{"formula": "trigonal CsAl(SO4)2 (cesium aluminum sulfate)", "sg": "P-3m1", "xc": "ML-r²SCAN shifted to the HSE06 gap", "maximum theoretical PV efficiency for a 0.5-micrometer-thick absorber (direct absorption only) [%]": 0}
{"formula": "cubic Cs6MgBr8", "sg": "Fm-3m", "xc": "ML-r²SCAN shifted to the HSE06 gap+SOC", "maximum theoretical PV efficiency for a 0.5-micrometer-thick absorber (direct absorption only) [%]": 0}
{"formula": "monoclinic Li2RuBr2Cl2F2", "sg": "P21", "xc": "ML-r²SCAN+rVV10 shifted to the HSE06 gap", "maximum theoretical PV efficiency for a 0.5-micrometer-thick absorber (direct absorption only) [%]": 16}
{"formula": "triclinic C2H14Cl2ZnN10O14", "sg": "P-1", "xc": "ML-r²SCAN+rVV10 shifted to the HSE06 gap", "maximum theoretical PV efficiency for a 0.5-micrometer-thick absorber (direct absorption only) [%]": 0}
{"formula": "RaGa2O4", "sg": "P6322", "xc": "ML-r²SCAN+U shifted to the HSE06 gap", "maximum theoretical PV efficiency for a 0.5-micrometer-thick absorber (direct absorption only) [%]": 0}
{"formula": "monoclinic Rb2Y2ZrSe6", "sg": "C2/m", "xc": "ML-r²SCAN+rVV10 shifted to the HSE06 gap", "maximum theoretical PV efficiency for a 0.5-micrometer-thick absorber (direct absorption only) [%]": 4}
{"formula": "AgSn2RuF12", "sg": "C2/m", "xc": "ML-r²SCAN shifted to the HSE06 gap", "maximum theoretical PV efficiency for a 0.5-micrometer-thick absorber (direct absorption only) [%]": 6}
{"formula": "monoclinic CsRbS3", "sg": "Cm", "xc": "ML-r²SCAN+rVV10 shifted to the HSE06 gap", "maximum theoretical PV efficiency for a 0.5-micrometer-thick absorber (direct absorption only) [%]": 5}